Machine-learning estimates, not calculations

Within surrogate HSE06, Sc on W's site next to Sr on W's site in 2H-WSe2 (space group P63/mmc) is found to have a binding energy Eb (positive if bound) for Fermi level at the conduction band minimum of -1.07 eV.
Sc on Zr's site next to Y on Zr's site in HfZrO4 (space group Pc) (an ordered alloy) was studied in ML-predicted HSE06, where its binding energy Eb (positive if bound) for (Sc_Zr–Y_Zr)^2+ formed from Sc_Zr^+ + Y_Zr^+ equals 0.93 eV.
The Ge-N pair (Ge_Al–N_O) in theta-Al2O3 (space group C2/m, no. 12) was studied in surrogate HSE06 (remark: shallow levels aren't counted), where its (0/+) level's depth below the conduction band minimum equals 5.07 eV.
Within ML-estimated HSE06, the As-Nb pair (As_Si–Nb_Si) in alpha-quartz SiO2 (space group P3221, no. 154) (remark: shallow levels aren't counted) is found to have a (2-/-) level relative to the valence band maximum of 6.94 eV.
Within estimated HSE06, Pd on Si's site next to Sn on Si's site in diamond cubic Si (space group Fd-3m) (remark: shallow levels aren't counted) is found to have a (+/2+) level's depth below the conduction band minimum of 1.09 eV.
The Hf-Hf pair (Hf_In–Hf_In) in CuAu-type GaInAs2 (an ordered alloy) was studied in estimated HSE06, where its binding energy Eb (positive if bound) for (Hf_In–Hf_In)^2+ formed from Hf_In^+ + Hf_In^+ equals -0.24 eV.
F on O's site next to Nb on Hf's site in monoclinic HfO2 (space group P21/c) was studied in ML-HSE06, where its binding energy Eb (positive if bound) for (F_O–Nb_Hf)^2+ formed from F_O^+ + Nb_Hf^+ equals -0.31 eV.
Li on W's site next to Re on W's site in 2H-WS2 (space group P63/mmc) was studied in ML-predicted HSE06, where its binding energy Eb (positive if bound) for (Li_W–Re_W)^0 formed from Li_W^- + Re_W^+ equals 0.88 eV.
Ca on Si's site next to Ta on Si's site in β-Si3N4 (space group P63/m) was studied in ML-HSE06 (remark: shallow levels aren't counted), where its (2-/-) level relative to the valence band maximum equals 4.92 eV.
Within ML-estimated HSE06, the P-Sn pair (P_As–Sn_Ga) in GaAs is found to have a binding energy Eb (positive if bound) for Fermi level at the conduction band minimum of 0.01 eV.
Within ML-predicted HSE06, the Si-Li pair (Si_In–Li_i) in cubic In2O3 is found to have a binding energy Eb (positive if bound) for Fermi level at the conduction band minimum of 0.1 eV.
S on C's site next to interstitial Co in 4H-SiC (space group P63mc) was studied in ML-HSE06, where its binding energy Eb (positive if bound) for (S_C–Co_i)^+ formed from S_C^+ + Co_i^0 equals 0.99 eV.
Within surrogate HSE06, the K-Sn pair (K_Ge–Sn_Ge) in zinc-blende SiGe (an ordered alloy) (remark: shallow levels aren't counted) is found to have a (-/0) level relative to the valence band maximum of 0.49 eV.
As on La's site next to interstitial O in hexagonal La2O3 (space group P-3m1) was studied in estimated HSE06 (remark: shallow levels aren't counted), where its (0/2+) level relative to the valence band maximum equals 1.59 eV.
Within ML-predicted HSE06, the Nb-Y pair (Nb_In–Y_Zn) in ZnGaInO4 (space group P2/m, no. 10) (an ordered alloy) is found to have a binding energy Eb (positive if bound) for Fermi level at the valence band maximum of -0.36 eV.
B on Ti's site next to Mg on Ti's site in anatase TiO2 (space group I41/amd) was studied in ML-estimated HSE06, where its binding energy Eb (positive if bound) for (B_Ti–Mg_Ti)^3- formed from B_Ti^- + Mg_Ti^2- equals 0.07 eV.
Within surrogate HSE06, the Nb-vacancy pair (Nb_Si–Vac_Si) in HfSiO4 (space group I41/amd, no. 141) is found to have a binding energy Eb (positive if bound) for neutral defects of 3.35 eV.
Within ML-estimated HSE06, the Ag-Sb pair (Ag_Mo–Sb_Mo) in molybdenite (MoS2) (space group P63/mmc, no. 194) is found to have a binding energy Eb (positive if bound) for (Ag_Mo–Sb_Mo)^- formed from Ag_Mo^0 + Sb_Mo^- of 0.17 eV.
Migration of the Au interstitial in CaF2 (space group Fm-3m, no. 225) (fluorite-type, +1 charge state) was studied in ML-estimated r²SCAN, where its migration barrier equals 1.34 eV.
The C-Li pair (C_i–Li_i) in ceria (CeO2) (space group Fm-3m, no. 225) was studied in ML-estimated HSE06 (remark: shallow levels aren't counted), where its (3+/5+) level's depth below the conduction band minimum equals 1.3 eV.
Migration of the Cu interstitial in InP (+2 charge state) was studied in ML-r²SCAN, where its migration barrier equals 0.71 eV.
Migration of the Na interstitial in ZrO2 (space group P42/nmc, no. 137) (tetragonal, +1 charge state) was studied in surrogate r²SCAN, where its migration barrier equals 1.51 eV.
Within estimated HSE06, Sc on Ga's site next to interstitial Ni in wurtzite GaN (space group P63mc) is found to have a binding energy Eb (positive if bound) for neutral defects of 0.27 eV.
Within estimated HSE06, the Ag-Nb pair (Ag_Ga–Nb_Ga) in β-Ga2O3 (space group C2/m, no. 12) (remark: shallow levels aren't counted) is found to have a (-/0) level relative to the valence band maximum of 3.64 eV.
The As-N pair (As_Te–N_Te) in ZnTe was studied in ML-estimated HSE06 (remark: shallow levels aren't counted), where its (2-/0) level relative to the valence band maximum equals 0.47 eV.
The Nb-W pair (Nb_Ga–W_Ga) in GaSb was studied in ML-HSE06, where its binding energy Eb (positive if bound) for (Nb_Ga–W_Ga)^+ formed from Nb_Ga^0 + W_Ga^+ equals 0.08 eV.
Vac_P-mediated N_P diffusion in GaP (-1 charge state) was studied in estimated HSE06, where its migration barrier equals 2.68 eV.
Vac_Mg-mediated Y_Mg diffusion in MgO (-1 charge state) was studied in surrogate r²SCAN, where its migration barrier equals 2.93 eV.
Ag on Zn's site next to Sr on Zn's site in wurtzite ZnO (space group P63mc) was studied in ML-predicted HSE06 (remark: shallow levels aren't counted), where its (-/0) level relative to the valence band maximum equals 1.2 eV.
N on O's site next to S on O's site in alpha-quartz GeO2 (space group P3121) was studied in ML-predicted HSE06 (remark: shallow levels aren't counted), where its (2+/3+) level relative to the valence band maximum equals 0.74 eV.
Migration of the Sn interstitial in Si2N2O (space group Cmc21, no. 36) (orthorhombic, +2 charge state) was studied in ML-estimated HSE06, where its migration barrier equals 0.95 eV.